{"formula": "Cu5Mn9Am2O23", "sg": "P-421m, tetragonal", "xc": "ML-r2SCAN+U", "plasma energy [eV]": 1.1}
{"formula": "Sn3Lu5", "sg": "P63/mcm, hexagonal", "xc": "an ML model of the bands' velocities (r2SCAN, with PBEsol's spin-orbit correction)", "r2SCAN plasma frequency [eV]": 1.9}
{"formula": "NaEuSe2", "sg": "R-3m", "xc": "ML-DFT (r2SCAN)", "plasma energy [eV]": 1.4}
{"formula": "Al6Ga2Co", "sg": "Fm-3m, cubic", "xc": "ML-DFT (r2SCAN)", "plasma energy [eV]": 6.0}
{"formula": "GaLa2Si10Ge2S4", "sg": "I-42d, tetragonal", "xc": "ML-DFT (r2SCAN)", "plasma energy [eV]": 1.8}
{"formula": "W6V5Ca", "sg": "Pmmm, orthorhombic", "xc": "ML-DFT (r2SCAN)", "plasma energy [eV]": 3.9}
{"formula": "LaPa2Ca3P6", "sg": "C2/m, monoclinic", "xc": "ML-DFT (r2SCAN)", "plasma energy [eV]": 1.7}
{"formula": "Cu3CaSi", "sg": "Cmcm, orthorhombic", "xc": "ML-DFT (r2SCAN)", "plasma energy [eV]": 4.8}
{"formula": "ZrPd7", "sg": "Fm-3m", "xc": "ML-DFT (r2SCAN)", "plasma energy [eV]": 4.2}
{"formula": "Ru2Re4Al9Ta3", "sg": "Cmmm, orthorhombic", "xc": "ML-DFT (r2SCAN)", "plasma energy [eV]": 3.6}
{"formula": "Al5Zr3", "sg": "P4/mmm, tetragonal", "xc": "ML-DFT (r2SCAN)", "plasma energy [eV]": 4.0}
{"formula": "RhZnLaGe2", "sg": "I-4m2, tetragonal", "xc": "ML-DFT (r2SCAN)", "plasma energy [eV]": 4.1}